Surrogate-model predictions

* β-gallium oxide, Zn_Ga-La_Ga: ML-estimated HSE06 (remark: shallow levels aren't counted) (0/1-) acceptor level above the valence band 1.19 eV
* wurtzite aluminum nitride, Cr_i-Y_Al: ML-HSE06 (remark: shallow levels aren't counted) (3+/2+) triple donor level above the valence band 0.52 eV
* m-hafnium oxide, Sr_Hf-Ba_Hf: surrogate HSE06 (remark: shallow levels aren't counted) (0/2-) transition level above the valence band 1.55 eV
* zinc-blende indium phosphide, Cr_i-Cl_i: surrogate HSE06 (remark: shallow levels aren't counted) (1+/0) donor level above the valence band 0.85 eV
* corundum (alumina), K_i-Zn_Al: ML-predicted HSE06 (remark: shallow levels aren't counted) (0/2-) transition level above the valence band 7.83 eV
* quartz (silica) (P3221, no. 154), Cu_i-Ca_Si: estimated HSE06 (remark: shallow levels aren't counted) (2+/1+) double donor level above the valence band 0.5 eV
* wurtzite gallium nitride, Hf_Ga-Ga_N: ML-estimated HSE06 (remark: shallow levels aren't counted) (1+/0) donor level above the valence band 1.93 eV
* 4H-silicon carbide (P63mc, no. 186), Zr_C-Ti_Si: ML-estimated HSE06 (remark: shallow levels aren't counted) (0/1-) acceptor level above the valence band 2.95 eV
* h-boron nitride (P63/mmc, no. 194), N_B-Ga_N: ML-estimated HSE06 (remark: shallow levels aren't counted) (1-/2-) double acceptor level above the valence band 4.67 eV
* zincite (zinc oxide), Mn_i-Be_Zn: estimated HSE06 (remark: shallow levels aren't counted) (1+/0) donor level above the valence band 2.35 eV
* C (Fd-3m), Ca on C's site next to N on C's site: ML-estimated HSE06 (remark: shallow levels aren't counted) (1+/0) donor level above the valence band 1.46 eV
* rock-salt magnesium oxide, F_i-Va_Mg: ML-HSE06 (remark: shallow levels aren't counted) (1+/0) donor level above the valence band 0.56 eV